Values estimated by a neural network (not first-principles results).

ML-r²SCAN gives SrRhBi [No. 14] an imaginary part of the interband dielectric function at 3 eV of 9.1. ML-r²SCAN gives Nb3PdPt2InSn2 [Amm2] an imaginary part of the interband dielectric function at 3 eV of 18.3. ML-r²SCAN gives Zr6Zn5Cu11Sn2 [No. 165] an imaginary part of the interband dielectric function at 3 eV of 13.1. ML-r²SCAN predicts that Sc3Pt6Ga2 [Im-3m] has an imaginary part of the interband dielectric function at 3 eV of 15.0.